Crystal & Symmetry & Method & Elastic constant (C13) [GPa] \\
\hline
Ti$_{3}$Au$_{4}$Zn$_{2}$ & No. 12 & ML-r²SCAN & 91 \\
CaBi$_{2}$F$_{8}$ & No. 12 & ML-r²SCAN & 55 \\
LaY$_{2}$MgO & No. 123 & ML-r²SCAN & 42 \\
BaHf$_{4}$As$_{2}$ & No. 136 & ML-r²SCAN & 56 \\
Y$_{2}$NiCu$_{3}$ & No. 99 & ML-r²SCAN & 69 \\
DyTaVSn$_{3}$Os & No. 6 & ML-r²SCAN & 72 \\
Ti$_{5}$In$_{3}$B & No. 193 & ML-r²SCAN & 56 \\
Ti$_{3}$GeCN & No. 164 & ML-r²SCAN & 119 \\
YRh$_{5}$Al$_{4}$ & No. 123 & ML-r²SCAN & 124 \\
HgFe$_{4}$As$_{4}$S & No. 2 & ML-r²SCAN & 38 \\
LaScGaAg & No. 1 & ML-r²SCAN & 44 \\
Ca$_{2}$PdRh$_{3}$ & No. 191 & ML-r²SCAN & 80 \\
AcLa2TiNbTl2O10 & P21/c & ML-r²SCAN & 57 \\
BaSr$_{2}$Ag$_{2}$Ge$_{2}$ & No. 166 & ML-r²SCAN & 19 \\
Li4V18FeRhO39 & P63/mmc & ML-r2SCAN+U & 96 \\
SrAu$_{2}$Se$_{4}$ & No. 1 & ML-r2SCAN+rVV10 & 26 \\
Pd$_{2}$SiAl & No. 194 & ML-r²SCAN & 108 \\
Zn$_{8}$Pd$_{2}$Au & No. 12 & ML-r²SCAN & 89 \\
PaMo$_{4}$Se$_{10}$ & No. 1 & ML-r2SCAN+rVV10 & 20 \\
Ti2S & I41/amd & ML-r²SCAN & 93 \\
Sr3TeS2 & Immm & ML-r2SCAN+rVV10 & 31 \\
TiFe$_{4}$B$_{6}$ & No. 65 & ML-r²SCAN & 123 \\
Ca$_{2}$RhSi & No. 26 & ML-r²SCAN & 38 \\
Sc2Zn3CuNi8 & Imm2 & ML-r²SCAN & 112 \\
SrZrSb$_{2}$ & No. 166 & ML-r²SCAN & 44 \\
La$_{2}$PdIr$_{2}$ & No. 71 & ML-r²SCAN & 88 \\
Sc$_{5}$In$_{3}$ & No. 65 & ML-r²SCAN & 52 \\
SrYSc2Se4 & P2/m & ML-r²SCAN & 57 \\
BaCa$_{2}$Ag$_{6}$Ge$_{3}$S$_{12}$ & No. 36 & ML-r²SCAN & 40 \\
BeZnSn2As4 & I-4 & ML-r²SCAN & 46 \\
Sr$_{2}$Ge$_{5}$Al$_{5}$ & No. 38 & ML-r²SCAN & 36 \\
Ba$_{3}$Ca$_{2}$O$_{5}$ & No. 12 & ML-r²SCAN & 52 \\